Estimates for ideal, clean interfaces

Fd-3m ZnCr2O4(100) on R-3m Cs2O(10-14) was studied in estimated r2SCAN+rVV10, where its work of separation equals 1.6 J/m². Within estimated r2SCAN+rVV10, BaNbO₃(100) (Pm-3m) deposited on Cu₃Au(100) (Pm-3m) is found to have a work of separation of 1.8 J/m². Within estimated r2SCAN+rVV10, P63/mmc La(0001) on I4/mmm NbPd3(001) is found to have a work of separation of 3 J/m². Within estimated r2SCAN+rVV10, zirconium(10-10) (P6₃/mmc) deposited on LiGa(100) (Fd-3m) is found to have a work of separation of 2.4 J/m². bismuth(01-12) (R-3m) deposited on hafnium trisulfide (001) (P2₁/m) was studied in estimated r2SCAN+rVV10 (remark: this method failed a lab check: work of separation), where its work of separation equals 0.3 J/m². Within estimated r2SCAN+rVV10, gallium phosphide (100) (F-43m) deposited on thulium nitride (100) (Fm-3m) is found to have a work of separation of 1.3 J/m². Within estimated r2SCAN+rVV10, Pd₂₀Te₇(01-12) (R-3) deposited on ZrIr₃(100) (Pm-3m) is found to have a work of separation of 3.8 J/m². lanthanum disilicate (011) (P2₁/c) deposited on SmSF(001) (P4/nmm) was studied in estimated r2SCAN+rVV10, where its work of separation equals 0.6 J/m². Cmcm Ta3N5(110) on Cmce Bi2TeO6(010) was studied in estimated r2SCAN+rVV10, where its work of separation equals 1.7 J/m². Within estimated r2SCAN+rVV10, P-62m Pt2Ge(11-21) on I4/mmm In(101) is found to have a work of separation of 2.1 J/m². Within estimated r2SCAN+rVV10, germanium telluride (110) (Fm-3m) deposited on RbSmS₂(10-14) (R-3m) is found to have a work of separation of 0.5 J/m². P63/mmc Zr2InN(0001) on Fm-3m Pt(110) was studied in estimated r2SCAN+rVV10, where its work of separation equals 6.1 J/m². Ti₃O(10-10) (P-31c) deposited on barium tritelluride (100) (P-42₁m) was studied in estimated r2SCAN+rVV10 (remark: this method failed a lab check: work of separation), where its work of separation equals 2.8 J/m². Within estimated r2SCAN+rVV10, La₄Ti₃O₁₂(0001) (R-3) deposited on cadmium telluride (111)A (F-43m) is found to have a work of separation of 0.4 J/m². Within estimated r2SCAN+rVV10, AlInAs₂(100) (P-4m2) [zincblende (110)] deposited on neodymium oxybromide (001) (P4/nmm) is found to have a work of separation of 0.3 J/m². Within estimated r2SCAN+rVV10, lead selenide (111) (Fm-3m) deposited on BaMg₂As₂(0001) (P-3m1) is found to have a work of separation of 0.9 J/m².